# Estimates from a network trained on simulations for possibly hypothetical materials (not first-principles results)

We ran ML-r2SCAN+rVV10 with HSE06 band edges on a Sb monovacancy in trigonal SnSb4O7 (space group #164) (remark: further charges may be stable) and found that its transition level above valence band (0/-1) is 0.71 eV.
When substitutional B on the Si site in rhombohedral BaSiF6 (space group #166) is calculated with ML-r2SCAN with HSE06 band edges (remark: further charges may be stable), the transition level above valence band (0/-1) is 2.75 eV.
We ran ML-hybrid DFT (HSE06) on a P self-interstitial in tetragonal Mg4Si3GeP8 (space group #122) (remark: further charges may be stable) and found that its transition level above valence band (0/-1) is 1.35 eV.
When a S monovacancy in triclinic KLuSiTe3S (space group #2) is calculated with ML-r2SCAN with HSE06 band edges (remark: further charges may be stable), the transition level above valence band (0/-1) is 1.82 eV.
We ran ML-DD-RSH-CAM on substitutional In on the O site in monoclinic RbTlO2 (space group #14) (remark: further charges may be stable) and found that its transition level above valence band (0/-1) is 2.81 eV.
We ran ML-r2SCAN with HSE06 band edges on substitutional Li on the Ca site in tetragonal Ca2SiO4 (space group #139) (remark: further charges may be stable) and found that its transition level above valence band (0/-1) is 0.89 eV.
When substitutional Li on the Sr site in monoclinic SrYF5 (space group #15) is calculated with ML-hybrid DFT (HSE06) (remark: further charges may be stable), the transition level above valence band (0/-1) is 1.27 eV.
We ran ML-DD-RSH-CAM on an interstitial Cu atom in tetragonal KBC4N4 (space group #88) (remark: further charges may be stable) and found that its transition level above valence band (0/-1) is 8.00 eV.
When Te vacancy in CaTe2 (space group I4/mcm) is calculated with ML-r2SCAN+rVV10 with HSE06 band edges (remark: further charges may be stable), the transition level above valence band (0/-1) is 0.58 eV.
We ran ML-hybrid DFT (HSE06) on a Te monovacancy in monoclinic Cu2Ga2Te3S (space group #5) (remark: further charges may be stable) and found that its transition level above valence band (0/-1) is 0.91 eV.
When substitutional N on the S site in wurtz-stannite Cu2CdSiS4 is calculated with ML-DD-RSH-CAM (remark: further charges may be stable), the transition level above valence band (0/-1) is 1.53 eV.
When an Al monovacancy in cubic HfCrFeAl (space group #216) is calculated with ML-hybrid DFT (HSE06) (remark: further charges may be stable), the transition level above valence band (0/-1) is 0.43 eV.